Properties predicted by machine learning for known or invented materials (not first-principles results).

According to ML-r2SCAN, Sc2ZnGa2O7 (Pnnm) has an electronic permittivity of 3.89.

According to ML-r2SCAN, a (110)-oriented surface of Mn2CoNi (Pmmm) has a work function of 4.30 eV.

According to ML-r2SCAN, the (310) surface of AgW (Pm-3m) has a surface energy of 1.76 J/m².

According to ML-HSE06, BeXeF2 (C222_1) has a predicted band gap of 6.18 eV.

At the ML-r2SCAN+rVV10 with HSE06 band edges level, a film of Pt3Sn(111) on yttrium disilicate (111) shows an electron barrier of 3.15 eV.

At the ML-r2SCAN+U level, Ba2La2ZnW2O12 (R-3m) shows a hole mass of 2.88 m_e.

At the ML-HSE06 level, In incorporated on the Cd sublattice in Cu2CdGeSe2S2 (C2) (remark: further charges may be stable) shows a transition level above valence band (+1/0) of 1.21 eV.

According to ML-HSE06, a (0001)-oriented surface of Ir2Mo3O12 (R-3c) (from the bulk band edges) has an ionization potential of 7.20 eV.

According to ML-r2SCAN+U+rVV10, a (0001)-oriented surface of Na2CoO2 (P-3m1) has an ionization potential of 2.35 eV.

According to ML-r2SCAN and HSE06, Ba2Pb3O8 (C2/m) has a static dielectric constant of 12.2.

According to ML-r2SCAN, Ti4MoZn4 (P41212) has a predicted band gap of 0.00 eV.

At the ML-r2SCAN+rVV10 level, C13H16O3 (Pmc2_1) shows a formation energy of -0.22 eV per atom.

At the ML-HSE06 + spin-orbit coupling level, the interface of InAlP (56.25% In) with Al0.1875Ga0.8125N0.5P0.5 on GaAs(001) (remark: this method failed a lab check) shows a hole barrier from the first layer into the second of -0.18 eV.

According to ML-r2SCAN+rVV10, Fe8RuS8 (Fm-3m) has a shear modulus of 52 GPa.

At the ML-r2SCAN on a learned potential's paths level, interstitial Ba diffusion in Ba6MnSi (P-31c) (path: the easiest) shows a migration barrier of 0.21 eV.

At the ML-r2SCAN level, a (010)-oriented surface of Ca3Al2N4 (P2_1/c) (from the bulk band edges) shows an ionization potential of 3.56 eV.

According to ML-r2SCAN+rVV10 with HSE06 band edges, Al incorporated on the Ge sublattice in La3CuGeSe7 (P6_3) (remark: further charges may be stable) has a transition level above valence band (0/-1) of 0.13 eV.

According to ML-r2SCAN, a pair of S_Be and Be_S antisite defects in BeS (beryllium sulfide) (F-43m) (charge: 0) has an energy to exchange two nearby atoms of 9.23 eV.

According to ML-r2SCAN with HSE06 band edges, an O vacancy in Rb2CuVO4 (P-4) (in the growth regime where the defect forms most readily) (remark: further charges may be stable) has a formation energy with Fermi level in mid gap of 2.38 eV.

According to ML-r2SCAN+rVV10, CdInPO (R3m) has a hole mass of 0.59 m_e.

According to ML-r2SCAN, MgSc5Se8 (F-43m) has a bulk modulus of 64 GPa.

At the ML-r2SCAN+rVV10 level, C2PN3Cl4 (Cmcm) shows a hole mass of 6.1 m_e.

According to ML-r2SCAN with HSE06 band edges, O on As's site in InAs (P63mc) (in the growth that favours it most) (remark: further charges may be stable) has a formation energy with Fermi level in mid gap of 1.38 eV.

At the ML-r2SCAN with HSE06 band edges level, C incorporated on the P sublattice in InGaP2 (P-4m2) (remark: further charges may be stable) shows a transition level above valence band (0/-1) of 0.03 eV.